Surrogate-model predictions

When MgSe(100) (Fm-3m) with a FeAs2(010) (Pnnm) overlayer is calculated with ML-predicted r2SCAN+rVV10, the work of separation is 0.4 J/m2.
We ran ML-predicted r2SCAN+rVV10 on the interface between Mg(0001) and TiSi(001) (remark: this method has passed no lab check, and failed one on pairs that react) and found that its work of separation is 1.65 J/m2.
We ran ML-predicted r2SCAN+rVV10 on BaPd(010) (Cmcm) with a WP2(010) (Cmc21) overlayer and found that its work of separation is 1.48 J/m2.
When Cu(111) on ScPO4(100) (zircon structure) is calculated with ML-predicted r2SCAN+rVV10 (remark: this method failed a lab check: a work of adhesion's change between two substrates), the work of separation is 0.66 J/m2.
When P42/mnm CoGa3(111) on Fm-3m BaF2(111) is calculated with ML-predicted r2SCAN+rVV10 (remark: this method failed a lab check: work of separation), the work of separation is 0.49 J/m2.
We ran ML-predicted r2SCAN+rVV10 on Cr(111) (Im-3m) with a Li(110) (Im-3m) overlayer and found that its work of separation is 2.08 J/m2.
When I41/amd Sn(110) on P42/mnm MgF2(110) is calculated with ML-predicted r2SCAN+rVV10 (remark: this method failed a lab check: work of separation), the work of separation is 0.38 J/m2.
We ran ML-predicted r2SCAN+rVV10 on Ca2Ge(001) (Pnma) with a MnSe(100) (Fm-3m) overlayer and found that its work of separation is 1.1 J/m2.